| compound | symmetry | case | method | γ_surf [J/m2] |
|---|---|---|---|---|
| tetragonal YCe4N4 (210) | I4/m, no. 87 | - | ML-r²SCAN | 1.00 |
| ErZnAsO | P4/nmm | (102) surface | ML-r²SCAN | 0.81 |
| AuZrB2 | P21/m | (012) surface | ML-r²SCAN | 1.67 |
| orthorhombic C4H2ClN3O2 (110) | Pna2_1, no. 33 | - | ML-r²SCAN | 0.08 |
| orthorhombic La2CuSb3 (112) | Imm2, no. 44 | - | ML-r²SCAN | 0.72 |
| rhombohedral LaBi2Te4I (11-20) | R3m, no. 160 | - | ML-r2SCAN+rVV10 | 0.58 |
| tetragonal Re2RuIr (101) | I4/m, no. 87 | - | ML-r²SCAN | 3.40 |
| orthorhombic Tm2O2Se (thulium oxyselenide) | Ibam, no. 72 | (121) slab | ML-r²SCAN | 0.89 |
| BaSn(BO3)2 | R-3 | (10-14) surface | ML-r²SCAN | 0.74 |
| tetragonal BaSr2SnN (001) | P4/mmm, no. 123 | - | ML-r²SCAN | 0.54 |
| monoclinic Lu2TiS5 (10-1) | C2/m, no. 12 | - | ML-r2SCAN+rVV10 | 0.54 |
| orthorhombic La5Ru2Te2 (010) | Cmce, no. 64 | - | ML-r2SCAN+rVV10 | 0.60 |